formula; symmetry; system; theory; result
Rb4Ti2Zn2SnO9; Ibam, orthorhombic; -; ML-DFT-r2SCAN; mean longitudinal polar phonon 42.0 meV
Ba3AlZnAu; P4/mmm, tetragonal; -; ML-DFT-r2SCAN; cohesive energy 2.75 eV/atom
Ca2RuH6; Fm-3m, cubic; -; ML-DFT-HSE06; reflectance below the gap 0.116
LaAg4Fe2; I4/mmm; -; ML-DFT-r2SCAN; sunlight absorbed by an opaque piece 39.2 %
magnesium gallium selenide; I-4, tetragonal; at 300 K; ML-r2SCAN+rVV10; median lifetime (heat carriers) 35.7 ps
K4Rb3Re2Br2Cl11; Fmm2, orthorhombic; -; ML-r2SCAN+rVV10 shifted to the HSE06 gap; direct absorption at 589 nm 0.0 per μm
calcium pyroniobate; P-1, triclinic; at 300 K; ML-DFT-r2SCAN; frequency below which heat is carried (90%) 246 cm-1
Bi3CoO7; C2221, orthorhombic; -; ML-r2SCAN+U; bulk over shear modulus 2.07